Q: What does ML-HSE06 + SOC give for the ZnTe/HgZnSe (Hg content 37.5%) interface, (001) orientation, at the in-plane lattice constant of ZnTe (remark: this method failed a lab check)?
A: The conduction-band edge of the second layer above that of the first layer is -1.48 eV.

Q: What does ML-HSE06 + SOC give for the In0.0625Al0.5Ga0.4375As/AlAs interface, (001) orientation, at the in-plane lattice constant of In0.25Al0.75As (remark: this method failed a lab check)?
A: The conduction-band edge of the second layer above that of the first layer is -0.17 eV.

Q: What does ML-HSE06 + SOC give for the InAsP (P content 37.5%)/InGaAs (In content 62.5%) interface, (001) orientation, at the in-plane lattice constant of InP (remark: this method failed a lab check)?
A: The conduction-band edge of the second layer above that of the first layer is -0.09 eV.

Task: estimate the ML-HSE06 + SOC result for the HgCdTe (Hg content 56.25%)/CdTe interface, (001) orientation, at the in-plane lattice constant of CdTe (remark: this method failed a lab check).
Answer: conduction-band edge of the second layer above that of the first layer 0.68 eV

Task: estimate the ML-HSE06 + SOC result for the Hg0.125Zn0.6875Cd0.1875S/In0.1875Ga0.8125As0.3125P0.6875 interface, (001) orientation, at the in-plane lattice constant of GaP (remark: this method failed a lab check).
Answer: conduction-band edge of the second layer above that of the first layer 0.40 eV

Task: estimate the ML-HSE06 + SOC result for the InGaAs (In content 25%)/Al0.8125Ga0.1875As0.5P0.5 interface, (001) orientation, at the in-plane lattice constant of InP (remark: this method failed a lab check).
Answer: conduction-band edge of the second layer above that of the first layer 0.40 eV

Q: What does ML-HSE06 + SOC give for the AlSb/InAlP (In content 93.75%) interface, (110) orientation, at the in-plane lattice constant of GaSb (remark: this method failed a lab check)?
A: The conduction-band edge of the second layer above that of the first layer is -1.07 eV.

Q: What does ML-HSE06 + SOC give for the InSb/CdSTe (Te content 81.25%) interface, (110) orientation, at the in-plane lattice constant of InSb (remark: this method failed a lab check)?
A: The conduction-band edge of the second layer above that of the first layer is 0.15 eV.

Q: What does ML-HSE06 + SOC give for the In0.1875Al0.0625Ga0.75Sb/In0.5Al0.5As0.5Sb0.5 interface, (110) orientation, at the in-plane lattice constant of Hg0.25Mg0.75Se (remark: this method failed a lab check)?
A: The conduction-band edge of the second layer above that of the first layer is 0.01 eV.

Task: estimate the ML-HSE06 + SOC result for In0.375Ga0.625As0.75P0.25/Si0.84375Ge0.15625 on GaAs(001) (remark: this method failed a lab check).
Answer: conduction-band edge of the second layer above that of the first layer -0.33 eV

Q: What does ML-HSE06 + SOC give for the InGaAs (In content 43.75%)/ZnSeTe (Te content 56.25%) interface, (001) orientation, at the in-plane lattice constant of InP (remark: this method failed a lab check)?
A: The conduction-band edge of the second layer above that of the first layer is 0.94 eV.

Task: estimate the ML-HSE06 + SOC result for Hg0.25Mg0.75Se/Cd0.6875Mg0.3125S on Hg0.4375Mg0.5625Se(001) (remark: this method failed a lab check).
Answer: conduction-band edge of the second layer above that of the first layer 0.05 eV

Q: What does ML-HSE06 + SOC give for CdS0.375Se0.5625Te0.0625/Hg0.0625Zn0.9375Te on InP(001) (remark: this method failed a lab check)?
A: The conduction-band edge of the second layer above that of the first layer is 1.36 eV.

Task: estimate the ML-HSE06 + SOC result for the In0.0625Al0.9375As0.25Sb0.75/InAlAs (In content 87.5%) interface, (110) orientation, at the in-plane lattice constant of GaSb (remark: this method failed a lab check).
Answer: conduction-band edge of the second layer above that of the first layer -1.26 eV

Q: What does ML-HSE06 + SOC give for GaP/InAs0.8125P0.1875 on Al0.25Ga0.75As(001) (remark: this method failed a lab check)?
A: The conduction-band edge of the second layer above that of the first layer is -0.55 eV.

Task: estimate the ML-HSE06 + SOC result for the InAsP (P content 62.5%)/CdSe interface, (110) orientation, at the in-plane lattice constant of InP (remark: this method failed a lab check).
Answer: conduction-band edge of the second layer above that of the first layer -0.14 eV

Task: estimate the ML-HSE06 + SOC result for the In0.375Ga0.625As0.75P0.25/HgMgS (Hg content 31.25%) interface, (110) orientation, at the in-plane lattice constant of Zn0.25Mg0.75S (remark: this method failed a lab check).
Answer: conduction-band edge of the second layer above that of the first layer -0.16 eV

Task: estimate the ML-HSE06 + SOC result for the Cd0.25Mg0.75S0.875Se0.125/Ge interface, (001) orientation, at the in-plane lattice constant of GaAs (remark: this method failed a lab check).
Answer: conduction-band edge of the second layer above that of the first layer -0.14 eV

Q: What does ML-HSE06 + SOC give for the SiGe (Ge content 93.75%)/InAlP (In content 75%) interface, (110) orientation, at the in-plane lattice constant of Ge (remark: this method failed a lab check)?
A: The conduction-band edge of the second layer above that of the first layer is 0.21 eV.

Task: estimate the ML-HSE06 + SOC result for Cd0.375Mg0.625Te/Hg0.4375Mg0.5625Te on CdTe(001) (remark: this method failed a lab check).
Answer: conduction-band edge of the second layer above that of the first layer -0.65 eV

Q: What does ML-HSE06 + SOC give for GaAs0.9375Sb0.0625/Ge on Al0.625Ga0.375As(110) (remark: this method failed a lab check)?
A: The conduction-band edge of the second layer above that of the first layer is 0.02 eV.

Q: What does ML-HSE06 + SOC give for the In0.0625Al0.75Ga0.1875Sb/AlSb interface, (001) orientation, at the in-plane lattice constant of InP (remark: this method failed a lab check)?
A: The conduction-band edge of the second layer above that of the first layer is -0.03 eV.

Task: estimate the ML-HSE06 + SOC result for the InAlAs (In content 25%)/Ga0.8125Al0.1875As0.75P0.25 interface, (110) orientation, at the in-plane lattice constant of GaAs (remark: this method failed a lab check).
Answer: conduction-band edge of the second layer above that of the first layer 0.13 eV

Q: What does ML-HSE06 + SOC give for the In0.6875Al0.3125As0.125Sb0.875/InGaSb (In content 87.5%) interface, (110) orientation, at the in-plane lattice constant of InSb (remark: this method failed a lab check)?
A: The conduction-band edge of the second layer above that of the first layer is -0.12 eV.

Q: What does ML-HSE06 + SOC give for the Al0.125Ga0.875As0.6875P0.3125/GaAs interface, (001) orientation, at the in-plane lattice constant of GaAs (remark: this method failed a lab check)?
A: The conduction-band edge of the second layer above that of the first layer is -0.23 eV.

Task: estimate the ML-HSE06 + SOC result for the InGaAs (In content 87.5%)/In0.0625Al0.5Ga0.4375As interface, (001) orientation, at the in-plane lattice constant of In0.1875Ga0.8125As (remark: this method failed a lab check).
Answer: conduction-band edge of the second layer above that of the first layer 0.94 eV

Task: estimate the ML-HSE06 + SOC result for the In0.6875Al0.3125As0.75P0.25/InGaAs (In content 50%) interface, (001) orientation, at the in-plane lattice constant of GaAs (remark: this method failed a lab check).
Answer: conduction-band edge of the second layer above that of the first layer -0.31 eV

Task: estimate the ML-HSE06 + SOC result for the In0.25Al0.375Ga0.375As/Zn0.375Cd0.25Mg0.375Se0.875Te0.125 interface, (001) orientation, at the in-plane lattice constant of In0.625Al0.375As (remark: this method failed a lab check).
Answer: conduction-band edge of the second layer above that of the first layer 0.13 eV

Q: What does ML-HSE06 + SOC give for InP/In0.9375Ga0.0625As0.8125P0.1875 on GaSb(001) (remark: this method failed a lab check)?
A: The conduction-band edge of the second layer above that of the first layer is -0.38 eV.

Q: What does ML-HSE06 + SOC give for the GaAsSb (Sb content 93.75%)/ZnCdSe (Zn content 56.25%) interface, (110) orientation, at the in-plane lattice constant of InP (remark: this method failed a lab check)?
A: The conduction-band edge of the second layer above that of the first layer is -0.49 eV.

Task: estimate the ML-HSE06 + SOC result for the CdSeTe (Te content 25%)/AlSb interface, (001) orientation, at the in-plane lattice constant of InP (remark: this method failed a lab check).
Answer: conduction-band edge of the second layer above that of the first layer 0.95 eV

Q: What does ML-HSE06 + SOC give for the InGaAs (In content 68.75%)/Al0.5Ga0.5As0.375Sb0.625 interface, (001) orientation, at the in-plane lattice constant of In0.375Al0.625As (remark: this method failed a lab check)?
A: The conduction-band edge of the second layer above that of the first layer is 1.07 eV.